Approximate values from a learned model for materials that may not exist (not simulated directly).

Q: What does ML-DFT (r2SCAN) give for LuGaSn [P4/mmm]?
A: The heat of formation is -0.46 eV/atom.

Q: What does ML-r²SCAN+U give for CaAl2O(PO4)2 [Pnma]?
A: The heat of formation is -3.06 eV/atom.